| formula | space group | method | distance to the next conduction band [eV] |
|---|---|---|---|
| Ge1 O17 Pb15 | Pmm2, orthorhombic | ML-r2SCAN+rVV10 | 0.4 |
| C16H16ScIFeO3 | P-1, triclinic | ML-r2SCAN+rVV10 | 0.0 |
| Ga4 In2 O9 | P-3c1, trigonal | ML-r2SCAN+rVV10 | 2.5 |
| Cs2ThS3 | C2/m | ML-r2SCAN+rVV10 | 0.2 |
| Rb2BiHCl6 | P1 | ML-r2SCAN+rVV10 | 0.6 |
| Ag2 O9 Pt4 | C2/m, monoclinic | ML-r2SCAN | 0.2 |
| O12 Ra1 Sc6 Sr2 | P-6, hexagonal | ML-r2SCAN | 0.2 |
| Ba1 O5 Sr2 Zr1 | Immm, orthorhombic | ML-r2SCAN | 0.6 |
| H1 O3 Sr2 Y1 | P1, triclinic | ML-r2SCAN | 0.3 |
| Al2 Li1 Sb1 Te2 | I-4m2, tetragonal | ML-r2SCAN+rVV10 | 0.1 |
| Bi1 In2 O14 Rb1 Te3 | C2/c, monoclinic | ML-r2SCAN | 0.9 |
| Bi4 Ge1 Ra10 Si1 | P1, triclinic | ML-r2SCAN+rVV10 | 0.4 |
| Ba5 Bi2 O1 S1 | P4/mmm, tetragonal | ML-r2SCAN+rVV10 | 0.1 |
| I1 Mn1 Sb1 Sr1 | R-3m, rhombohedral | ML-r2SCAN+rVV10 | 0.2 |
| phosphorus trioxide | C2, monoclinic | ML-r2SCAN+rVV10 | 0.4 |
| Bi2 Br1 F1 Te2 | P3m1, trigonal | ML-r2SCAN+rVV10 | 0.7 |
| C8H8Be2Cl6O11Zn | P-1 | ML-r2SCAN+rVV10 | 0.0 |
| As3 B21 Be1 Si3 | P1, triclinic | ML-r2SCAN+rVV10 | 0.6 |
| As2SeO2 | R-3m | ML-r2SCAN+rVV10 | 0.4 |
| Mo4Sb2O17 | P-1 | ML-r2SCAN | 0.1 |
| Cl1 O3 Tb1 Ti1 | C2/m, monoclinic | ML-r2SCAN | 0.0 |
| As1 Bi1 Cs2 O8 W1 | Ibca, orthorhombic | ML-r2SCAN | 0.1 |
| SrMnGe4Cl12 | P21 | ML-r2SCAN | 0.0 |
| K5 P4 Sr1 Ta1 | Cc, monoclinic | ML-r2SCAN | 0.1 |